# A fitted model's guesses for materials that may not exist

Task: estimate the ML-r2SCAN meta-GGA result for Ca₄PdCu [C2/c, monoclinic].
Answer: ħω_p (intraband, unscreened) 3.2 eV

Q: What does ML-r2SCAN meta-GGA give for Y4TePoO2 [P2/m]?
A: The ħω_p (intraband, unscreened) is 2.4 eV.

Task: estimate the ML-r2SCAN meta-GGA result for Y2B2SbPdPt6 [Cm].
Answer: ħω_p (intraband, unscreened) 3.2 eV

Q: What does ML-r2SCAN meta-GGA give for HfAg₄Zn₅ [P4/mmm, tetragonal]?
A: The ħω_p (intraband, unscreened) is 6.7 eV.

Q: What does ML-r2SCAN meta-GGA give for Sc₂MoAlSi [P4/mmm, tetragonal]?
A: The ħω_p (intraband, unscreened) is 3.7 eV.

Q: What does ML-r2SCAN meta-GGA give for YTa₃Mn₃V₈Ni₁₅ [C2/m, monoclinic]?
A: The ħω_p (intraband, unscreened) is 2.1 eV.

Q: What does ML-r2SCAN+rVV10 give for Ba₄Y₂Sb₃O₂ [I4/mmm, tetragonal]?
A: The ħω_p (intraband, unscreened) is 1.9 eV.

Task: estimate the ML-r2SCAN meta-GGA result for FePd₂Al [P4/mmm, tetragonal].
Answer: ħω_p (intraband, unscreened) 5.2 eV

Task: estimate the ML-r2SCAN meta-GGA result for Mn₂Ga₂Cu₁₄Pd₃Au₃ [P-42m, tetragonal].
Answer: ħω_p (intraband, unscreened) 5.2 eV

Task: estimate the ML-r2SCAN meta-GGA result for Re6Si2B [P-62m].
Answer: ħω_p (intraband, unscreened) 4.1 eV

Task: estimate the ML-r2SCAN meta-GGA result for MnPd6Ir [P4/mmm].
Answer: ħω_p (intraband, unscreened) 4.6 eV

Task: estimate the ML-r2SCAN meta-GGA result for Sc₆Al₃Co₃Ge₂As₄ [P-62m, hexagonal].
Answer: ħω_p (intraband, unscreened) 1.8 eV

Task: estimate the ML-r2SCAN+rVV10 result for La₅Ga₄Br₄ [I4/mcm, tetragonal].
Answer: ħω_p (intraband, unscreened) 1.7 eV

Task: estimate the ML-r2SCAN+rVV10 result for Ag₈SnAs₂Pd [Cmcm, orthorhombic].
Answer: ħω_p (intraband, unscreened) 4.5 eV

Q: What does ML-r2SCAN meta-GGA give for ZrPt₃Sn [Pmmm, orthorhombic]?
A: The ħω_p (intraband, unscreened) is 4.1 eV.

Q: What does ML-r2SCAN meta-GGA give for Sc3Ti3Co2W16 [P-62m]?
A: The ħω_p (intraband, unscreened) is 3.3 eV.

Q: What does ML-r2SCAN meta-GGA give for Zr₃V₆W₁₃ [P-42c, tetragonal]?
A: The ħω_p (intraband, unscreened) is 3.7 eV.

Task: estimate the ML-r2SCAN+rVV10 result for Mg₆B₃Mo₃C₃N₄ [R-3m, rhombohedral].
Answer: ħω_p (intraband, unscreened) 2.9 eV

Q: What does ML-r2SCAN meta-GGA give for Nb₂NiIr [P4/mmm, tetragonal]?
A: The ħω_p (intraband, unscreened) is 6.6 eV.

Task: estimate the ML-r2SCAN meta-GGA result for Ti₂PtRu₅B₂ [P4/mbm, tetragonal].
Answer: ħω_p (intraband, unscreened) 3.5 eV

Q: What does ML-r2SCAN meta-GGA give for Li₅Si₃B₁₂ [I-4m2, tetragonal]?
A: The ħω_p (intraband, unscreened) is 3.3 eV.

Task: estimate the ML-r2SCAN meta-GGA result for Fe₄AuSbO [Cmcm, orthorhombic].
Answer: ħω_p (intraband, unscreened) 2.9 eV

Task: estimate the ML-r2SCAN meta-GGA result for ZrAg₂Cu [Pmmn, orthorhombic].
Answer: ħω_p (intraband, unscreened) 4.0 eV

Task: estimate the ML-r2SCAN meta-GGA result for Zr2IrGa3 [P63/mmc].
Answer: ħω_p (intraband, unscreened) 2.9 eV

Q: What does ML-r2SCAN meta-GGA give for Sc₂ZnSi₂ [C2/m, monoclinic]?
A: The ħω_p (intraband, unscreened) is 2.6 eV.

Q: What does ML-r2SCAN+rVV10 give for Ag₃Sb₂ [P4mm, tetragonal]?
A: The ħω_p (intraband, unscreened) is 5.8 eV.

Q: What does ML-r2SCAN+rVV10 give for Sn₂Th₃ [R-3c, rhombohedral]?
A: The ħω_p (intraband, unscreened) is 2.7 eV.

Task: estimate the ML-r2SCAN meta-GGA result for FeZr₄N₃ [P6₃/mmc, hexagonal].
Answer: ħω_p (intraband, unscreened) 2.9 eV

Q: What does ML-r2SCAN meta-GGA give for KTi₆Ru₆Al₂Bi₂ [P-4m2, tetragonal]?
A: The ħω_p (intraband, unscreened) is 2.5 eV.

Task: estimate the ML-r2SCAN meta-GGA result for La₁₂Cd₆Te [Im-3, cubic].
Answer: ħω_p (intraband, unscreened) 1.6 eV

Q: What does ML-r2SCAN meta-GGA give for Ca₈In₃Cu₂Ge₃ [P31m, trigonal]?
A: The ħω_p (intraband, unscreened) is 2.0 eV.

Q: What does ML-r2SCAN meta-GGA give for Ta5Ru6Cu [Immm]?
A: The ħω_p (intraband, unscreened) is 3.1 eV.